These calculated values have been blurred a little, so none is exact.

[approximate DFT (r2SCAN)] The 3D migration energy barrier E_m for C migration by the vacancy mechanism in Y3Al5O12 (Ia-3d, garnet, on O's site, paired with a vacancy of O, charge 0) is 2.63 eV.
This section concerns diffusion of interstitial beryllium in 4H-SiC (+2 charge state), whose 2D migration barrier in the (0 0 1) plane in approximate DFT (r2SCAN) is 1.81 eV.
According to approximate DFT (r2SCAN), the barrier to migration in the [0 0 1] direction for diffusion of interstitial platinum in zircon-type ZrSiO4 (neutral) equals about 1.0 eV.
Approximate hybrid DFT (HSE06) | diffusion of interstitial zinc in rutile GeO2 (+2 charge state) | barrier to migration in the [0 0 1] direction | 0.48 eV
This section concerns diffusion of interstitial fluorine in zinc-blende ZnSe (-1 charge state), whose 3D migration energy barrier E_m in approximate DFT (r2SCAN) is about 1.1 eV.
Using approximate DFT (r2SCAN), we find that the 3D migration energy barrier E_m for Sn migration by the vacancy mechanism in MgO (Fm-3m, rock-salt, on Mg's site, paired with a vacancy of Mg, charge 0) is about 3.18 eV.
The 3D migration energy barrier E_m for gallium-vacancy-assisted migration of gallium-site calcium in zinc-blende GaSb (-4 charge state) (remark: The guest and the vacancy have formal charges of one sign, so they may repel, and be kept together only by the definition), according to approximate hybrid DFT (HSE06), is about 1.9 eV.
The approximate hybrid DFT (HSE06) result for the 2D migration barrier in the (0 0 1) plane of Mo migration by the interstitial mechanism in La2O3 (P-3m1, hexagonal, charge +6) is about 2.26 eV.
When Cr migration by the interstitial mechanism in GaN (P63mc, wurtzite, charge +3, unpaired electrons: 3) is treated with approximate DFT (r2SCAN), the 2D migration barrier in the (0 0 1) plane is about 2.1 eV.
